| Crystal | Symmetry | Method | Average sound velocity [km/s] |
|---|---|---|---|
| Zr3Ga2 | P4/mbm | ML-r2SCAN meta-GGA | 3.58 |
| LaNiRuAl2 | P4/nmm | ML-r2SCAN meta-GGA | 2.80 |
| YSnSbO₆ | P312 | ML-r2SCAN meta-GGA | 3.99 |
| Ag₃Ge₈ | Pm-3m | ML-r2SCAN meta-GGA | 2.09 |
| Sr2Sb2S7 | Imma | ML-r2SCAN meta-GGA | 2.89 |
| Re5Ga2Ge | I4/mcm | ML-r2SCAN meta-GGA | 2.87 |
| Al(MoO3)(OH) | P-1 | ML-r2SCAN meta-GGA | 4.43 |
| Li₆La₂NiMoPd₄ | P1 | ML-r2SCAN meta-GGA | 2.18 |
| Np2BiSe8 | P2/m | ML-r2SCAN meta-GGA | 1.80 |
| Hf₂Nb₂In | Cmc2₁ | ML-r2SCAN meta-GGA | 2.38 |
| CaLaIr₂Al₂ | P-3m1 | ML-r2SCAN meta-GGA | 1.92 |
| BaNiZn₂In | P4/mmm | ML-r2SCAN meta-GGA | 2.46 |
| AgNiIn | P-62m | ML-r2SCAN meta-GGA | 2.09 |
| Sc2TiFe2Ru | P-3m1 | ML-r2SCAN meta-GGA | 3.42 |
| RbYTe₂ | R-3m | ML-r²SCAN+rVV10 | 2.23 |
| TiV2In10Ga3Pd5 | P21/m | ML-r2SCAN meta-GGA | 2.36 |
| CaNi₄In₆ | C2/m | ML-r2SCAN meta-GGA | 2.63 |
| Sr2Pd4Ga3Al | P-4m2 | ML-r2SCAN meta-GGA | 1.93 |
| Sr₇YCr₁₆Cu₄Ge₁₂ | R3m | ML-r2SCAN meta-GGA | 3.06 |
| YPt₂ | C2/m | ML-r2SCAN meta-GGA | 2.26 |
| Cu₅Se₈ | P-3m1 | ML-r2SCAN meta-GGA | 1.84 |
| Ca₂Rh₅Sn₂ | P4/mmm | ML-r2SCAN meta-GGA | 2.65 |
| LaRu₅As₂ | Immm | ML-r2SCAN meta-GGA | 3.06 |
| Ni₃MnC₃ | P6/mmm | ML-r2SCAN meta-GGA | 3.95 |